Machine-learning estimates, not calculations

## α-Al2O3, Be on Al's site next to a vacancy of O
ML-HSE06 results
remark: shallow levels aren't counted
transition level above valence band (+1/0): 4.38 eV

## 4H-SiC (P63mc), nearest-neighbor pair of potassium at a carbon site and boron in place of one silicon atom
surrogate HSE06 results
remark: shallow levels aren't counted
-2/-3 ionization level above the VBM: 2.75 eV

## baddeleyite-type HfO2, I_O substitution paired with sodium at a hafnium site
ML-HSE06 results
remark: shallow levels aren't counted
ε(0/-2) − E_V: 2.24 eV

## cubic Y2O3 (Ia-3), first-neighbour pair formed by Mn at a site normally held by Y and the Hf-on-Y substitution
ML-HSE06 results
remark: shallow levels aren't counted
location of ε(+3/+2) above the valence band edge: 0.34 eV

## monoclinic ZrO2 (P21/c), vacancy on the zirconium site beside scandium in place of one zirconium atom
ML-estimated HSE06 results
remark: shallow levels aren't counted
(-1/-2) level measured from the valence band maximum: 2.14 eV

## α-quartz GeO2 (P3121), complex of phosphorus on the germanium site and a Cu_i interstitial
ML-predicted HSE06 results
remark: shallow levels aren't counted
transition level above valence band (+2/0): 3.5 eV

## bulk 2H-MoS2, Ga_Mo-La_Mo pair
estimated HSE06 results
remark: shallow levels aren't counted
energy of the 0/-1 transition above the valence band top: 0.27 eV

## α-quartz SiO2, extra, interstitial Na atom beside a Fe atom occupying a Si site
surrogate HSE06 results
remark: shallow levels aren't counted
ε(+1/0) − E_V: 1.16 eV

## HfZrO4 (Pc), Y atom occupying a Zr site next to Zr replacing a Hf atom, an ordered alloy
ML-predicted HSE06 results
remark: shallow levels aren't counted
transition level above valence band (+1/0): 0.53 eV

## bixbyite In2O3, single F interstitial next to Ta substituting for In
estimated HSE06 results
remark: shallow levels aren't counted
E(+2/+1) − E_VBM: 0.31 eV

## fluorite CaF2, F interstitial in the first coordination shell of the Zr_Ca substitutional defect
ML-HSE06 results
remark: shallow levels aren't counted
(0/-1) level measured from the valence band maximum: 8.26 eV

## zinc-blende GaAs (F-43m), Ba_Ga-F_i complex
surrogate HSE06 results
remark: shallow levels aren't counted
thermodynamic -1/-2 level above the valence band: 0.76 eV